{"compound": "amorphous Sr₂₁Si₁₉.₂La₃.₅O₃₉.₄N₁₆.₉", "method": "ML-DFT (r2SCAN)", "remark": "a learned potential made the glass", "energy of formation (E_form) [eV atom⁻¹]": -2.59}
{"compound": "In₀.₁₂₅Ga₀.₈₇₅As₀.₁₂₅Sb₀.₈₇₅/GaSb interface, strained to InAs (001)", "method": "ML-HSE06 + SOC", "remark": "this method failed a lab check", "conduction band offset Ec(GaSb) − Ec(In₀.₁₂₅Ga₀.₈₇₅As₀.₁₂₅Sb₀.₈₇₅) [eV]": 0.22}
{"compound": "Ir₆MoCr", "space_group": "Cmmm", "method": "ML-DFT (r2SCAN)", "formation enthalpy [eV atom⁻¹]": -0.24}
{"compound": "Sc₆Ge₂SbTe₃", "space_group": "C2/m", "method": "ML-DFT (r2SCAN)", "formation enthalpy [eV atom⁻¹]": -1.22}
{"compound": "amorphous gallium-germanium-selenium (19 at.% Ga, 22 at.% Ge and 59 at.% Se)", "method": "ML-r2SCAN with HSE06's shift", "remark": "a learned potential made the glass; this method failed a lab check", "predicted optical gap E_opt from Tauc extrapolation [eV]": 1.48}
{"compound": "cobalt-zirconium-boron glass (49 at.% Co, 20 at.% Zr and 31 at.% B)", "method": "ML-DFT (r2SCAN)", "remark": "a learned potential made the glass", "formation energy relative to the pure elements [eV atom⁻¹]": -0.22}
{"compound": "Mg₃In₂Mo₃", "space_group": "P6₃/mmc", "method": "ML-DFT (r2SCAN)", "predicted band-gap energy [eV]": 0.00}
{"compound": "Cu₂CdSiSe₂S₂", "space_group": "C2", "system": "F(S), under the most favorable growth conditions for the defect", "method": "ML-r2SCAN with HSE06 band edges", "remark": "further charges may be stable", "E_form (EF at midgap) [eV]": 1.43}